Estimates for ideal, clean interfaces

1. Pnma Ir2Si(001) on R-3c LaAlO3(10-14): surrogate r2SCAN+rVV10 (remark: this method failed a lab check: work of separation) work of separation 1.84 J/m^2
2. Sc(0001) on N-ended MoN(11−20) (δ-MoN type): surrogate r2SCAN+rVV10 (remark: this method has passed no lab check, and failed one on pairs that react) work of separation 5.61 J/m^2
3. cubic HfRu(111) with a tetragonal V₃B₂(110) overlayer: surrogate r2SCAN+rVV10 work of separation 4.84 J/m^2
4. tetragonal NiSi₃P₄(102) with a cubic V₃Sn(110) overlayer: surrogate r2SCAN+rVV10 (remark: this method failed a lab check: work of separation) work of separation 4.66 J/m^2